Crystal	Symmetry	Functional	Result
LaErBiIO4	P-3m1	ML-DFT (r2SCAN)	high-frequency dielectric constant ε∞ 5.13
BaPdTeO6	P312	ML-HSE06, on the structure from r2SCAN	high-frequency dielectric constant ε∞ 4.09
GdGa8Fe6SbO24	Cm	ML-hybrid DFT (HSE06)	high-frequency dielectric constant ε∞ 4.34
BiBrF5	Aem2	ML-DFT (r2SCAN)	high-frequency dielectric constant ε∞ 2.88
MgBe3O4	I-42m	ML-DFT (r2SCAN)	r2SCAN electronic dielectric constant 2.94
CsNH2SeO3	P21/c	ML-hybrid DFT (HSE06)	high-frequency dielectric constant ε∞ 2.45
Cs2SrSiO4	P21/m	ML-hybrid DFT (HSE06)	high-frequency dielectric constant ε∞ 2.82
HfFe2RuS6O24	Cc	ML-hybrid DFT (HSE06)	high-frequency dielectric constant ε∞ 3.01
Sr2NbN3	Cmc21	ML-DFT (r2SCAN)	high-frequency dielectric constant ε∞ 5.10
RaFeP2O7	P21/c	ML-r2SCAN+U and HSE06	high-frequency dielectric constant ε∞ 2.79
Al5As3Se3	Pmm2	ML-hybrid DFT (HSE06)	high-frequency dielectric constant ε∞ 6.57
SnBr4	P-4c2	ML-hybrid DFT (HSE06)	high-frequency dielectric constant ε∞ 3.29
KGaTe2	I4/mcm	ML-DFT (r2SCAN)	high-frequency dielectric constant ε∞ 6.75
MgCd2In2As2Te2S	Imm2	ML-DFT (r2SCAN)	r2SCAN electronic dielectric constant 8.2
SrCrTeO7	I41/amd	ML-HSE06, on the structure from r2SCAN	ion-clamped dielectric constant from the HSE06 hybrid functional 3.24
SrMgUO5	C2/c	ML-HSE06, on the structure from r2SCAN	high-frequency dielectric constant ε∞ 3.40
Zn3MnFe8O16	R3m	ML-hybrid DFT (HSE06)	high-frequency dielectric constant ε∞ 4.86
Cu2CdGeTe2S2	C2	ML-DFT (r2SCAN)	r2SCAN electronic dielectric constant 11.4
Ag2Zn2O3	I41/amd	ML-r2SCAN and PBEsol+U	high-frequency dielectric constant ε∞ 7.15
MgSb2O6	C2/m	ML-r2SCAN+U	high-frequency dielectric constant ε∞ 3.56
La3Au3Bi4	I-43d	ML-DFT (r2SCAN)	r2SCAN electronic dielectric constant 27.0
MnFe5(PO4)6	P1	ML-HSE06, on the structure from r2SCAN+U	high-frequency dielectric constant ε∞ 3.47
Cr8PaSn8As7O48	Cmm2	ML-r2SCAN+U and HSE06	high-frequency dielectric constant ε∞ 4.40
Cs2Ba2GdNbBr13	Cmm2	ML-r2SCAN+rVV10 and HSE06	high-frequency dielectric constant ε∞ 3.37